# Learned estimates of DFT results for materials that may not exist (not calculations)

When non-crystalline Al31.8Sc10Nb1.7O35N21.4 is calculated with ML-r2SCAN+rVV10 (remark: a learned potential made the glass), the formation energy is -2.57 eV per atom.

When non-crystalline Zn-Si-Ga-Sn-O (cation ratio Zn:Si:Ga:Sn = 28:27:24:21) is calculated with ML-r2SCAN+rVV10 (remark: a learned potential made the glass), the formation energy is -2.13 eV per atom.

We ran ML-r2SCAN on amorphous tungsten-zirconium-boron (82 at.% W, 4 at.% Zr and 14 at.% B) (remark: a learned potential made the glass) and found that its formation energy is 0.26 eV per atom.

When amorphous nickel-magnesium-phosphorus (49 at.% Ni, 44 at.% Mg and 7 at.% P) is calculated with ML-r2SCAN (remark: a learned potential made the glass), the formation energy is -0.19 eV per atom.

We ran ML-r2SCAN+rVV10 on amorphous Ti65Zr26Si9 oxide (remark: a learned potential made the glass) and found that its formation energy is -3.36 eV per atom.

We ran ML-r2SCAN+rVV10 on amorphous Ta70B17Zr7La6 oxide (remark: a learned potential made the glass) and found that its formation energy is -3.03 eV per atom.

We ran ML-r2SCAN+rVV10 on non-crystalline Sc-Y-Zr-Si-O (cation ratio Sc:Y:Zr:Si = 37:34:15:14) (remark: a learned potential made the glass) and found that its formation energy is -3.68 eV per atom.

When non-crystalline Y-Hf-Al-Sc-O (cation ratio Y:Hf:Al:Sc = 48:26:17:9) is calculated with ML-r2SCAN+rVV10 (remark: a learned potential made the glass), the formation energy is -3.73 eV per atom.

We ran ML-r2SCAN+rVV10 on non-crystalline Si-Ca-Al-O (cation ratio Si:Ca:Al = 43:37:20) (remark: a learned potential made the glass) and found that its formation energy is -3.21 eV per atom.

We ran ML-r2SCAN+rVV10 on non-crystalline tin-carbon-nitrogen-hydrogen (18 at.% Sn, 23 at.% C, 11 at.% N and 48 at.% H, ρ = 2.820 g/cm³) (remark: a learned potential made the glass) and found that its formation energy is 0.16 eV per atom.

When non-crystalline Ti-Al-Ta-O (cation ratio Ti:Al:Ta = 49:27:24) is calculated with ML-r2SCAN+rVV10 (remark: a learned potential made the glass), the formation energy is -3.19 eV per atom.

We ran ML-r2SCAN+rVV10 on non-crystalline Fe5CoB2H2 (ρ = 2.766 g/cm³) (remark: a learned potential made the glass) and found that its formation energy is 0.30 eV per atom.

When non-crystalline gallium-germanium-selenium (7 at.% Ga, 13 at.% Ge and 80 at.% Se) is calculated with ML-r2SCAN+rVV10 (remark: a learned potential made the glass), the formation energy is -0.14 eV per atom.

When non-crystalline Ta-Ba-Na-O (cation ratio Ta:Ba:Na = 62:20:18) is calculated with ML-r2SCAN+rVV10 (remark: a learned potential made the glass), the formation energy is -3.06 eV per atom.

When amorphous Ge38As13S49 is calculated with ML-r2SCAN+rVV10 (remark: a learned potential made the glass), the formation energy is -0.16 eV per atom.

When non-crystalline Ti-La-Ta-Si-O (cation ratio Ti:La:Ta:Si = 52:19:18:11) is calculated with ML-r2SCAN+rVV10 (remark: a learned potential made the glass), the formation energy is -3.33 eV per atom.

We ran ML-r2SCAN+rVV10 on non-crystalline Zr-Hf-Nb-O (cation ratio Zr:Hf:Nb = 52:26:22) (remark: a learned potential made the glass) and found that its formation energy is -3.49 eV per atom.

When amorphous Si91Zr9 is calculated with ML-r2SCAN (remark: a learned potential made the glass), the formation energy is 0.18 eV per atom.

We ran ML-r2SCAN+rVV10 on non-crystalline Al-Si-Y-Hf-O (cation ratio Al:Si:Y:Hf = 35:30:23:12) (remark: a learned potential made the glass) and found that its formation energy is -3.36 eV per atom.

When non-crystalline Mg29.7Ba27.4O14.6N28.3 is calculated with ML-r2SCAN+rVV10 (remark: a learned potential made the glass), the formation energy is -1.40 eV per atom.

When non-crystalline Hf-Ta-Al-Zr-O (cation ratio Hf:Ta:Al:Zr = 53:24:15:8) is calculated with ML-r2SCAN+rVV10 (remark: a learned potential made the glass), the formation energy is -3.47 eV per atom.

We ran ML-r2SCAN+rVV10 on non-crystalline Si-Li-O (cation ratio Si:Li = 69:31) (remark: a learned potential made the glass) and found that its formation energy is -2.87 eV per atom.

We ran ML-r2SCAN+rVV10 on amorphous Hf56Si30Al14 oxynitride with 11% N (remark: a learned potential made the glass) and found that its formation energy is -3.17 eV per atom.

When amorphous Ba40Al40Si20 oxynitride with 64% N is calculated with ML-r2SCAN+rVV10 (remark: a learned potential made the glass), the formation energy is -1.92 eV per atom.

We ran ML-r2SCAN on amorphous W45Mo30B25 (remark: a learned potential made the glass) and found that its formation energy is 0.13 eV per atom.

When non-crystalline Zn-Si-Ga-O (cation ratio Zn:Si:Ga = 52:31:17) is calculated with ML-r2SCAN+rVV10 (remark: a learned potential made the glass), the formation energy is -2.18 eV per atom.

When amorphous Zn37In31Ga18Sn14 oxide is calculated with ML-r2SCAN+rVV10 (remark: a learned potential made the glass), the formation energy is -1.75 eV per atom.

When non-crystalline gallium-germanium-tellurium (14 at.% Ga, 45 at.% Ge and 41 at.% Te) is calculated with ML-r2SCAN+rVV10 (remark: a learned potential made the glass), the formation energy is -0.01 eV per atom.

When amorphous As64Sb8P8Te20 is calculated with ML-r2SCAN+rVV10 (remark: a learned potential made the glass), the formation energy is 0.13 eV per atom.

We ran ML-r2SCAN on amorphous iron-cobalt-phosphorus (83 at.% Fe, 11 at.% Co and 6 at.% P) (remark: a learned potential made the glass) and found that its formation energy is 0.03 eV per atom.

When amorphous iron-cobalt-zirconium-boron (83 at.% Fe, 6 at.% Co, 6 at.% Zr and 5 at.% B) is calculated with ML-r2SCAN (remark: a learned potential made the glass), the formation energy is 0.08 eV per atom.

We ran ML-r2SCAN+rVV10 on non-crystalline Te-doped Ta2O5 (10 cation % Te) (remark: a learned potential made the glass) and found that its formation energy is -2.85 eV per atom.